Formula & Symmetry & Theory & Remark & Result \\
\hline
orthorhombic C2GeO4 (1 1 1) surface & Pbam & ML-r2SCAN+U & - & surface energy γ 0.1 J m-2 \\
1L Bi2Se3/HfN(100) & - & ML-r2SCAN+rVV10 with HSE06 band edges & this method failed a lab check & n-type Schottky barrier -0.9 eV \\